Estimates, from a fitted model

ML-estimated formation enthalpy [eV per atom]:
Rb$_{3}$Ga$_{2}$ = -0.13
MgZn3 = -0.10
SrLa$_{2}$CuO$_{5}$ = -2.99
LiGaH4 = -0.14
Co$_{3}$As$_{4}$SO$_{16}$ = -1.45
Sr$_{3}$AsCl$_{3}$ = -2.34
ZrB$_{4}$Br$_{16}$ = -0.87
LaB$_{5.06}$O$_{0.8}$ = -1.03
Al$_{3}$Si$_{2}$ = -0.03
MnTe$_{2}$WS$_{2}$ = -0.50
LaP$_{13}$ = -0.30
scandium difluoride = -3.69
CsKF$_{2}$ = -2.92
Na$_{3}$Zn$_{2}$Ge$_{2}$F$_{15}$ = -2.81
Rb$_{5}$Te$_{3}$ = -1.13
MgTeO4 = -1.88
Na$_{6}$ErMnCl$_{11}$ = -2.12
GaIr$_{2}$ = -0.25
AsPt (Pnma) = -0.43
HfIr = -0.98
rubidium dibromoiodide = -1.12
MgGa$_{2}$H$_{8}$ (No. 164) = 0.00
V6PrS8 = -1.30
LuMg$_{2}$ = -0.09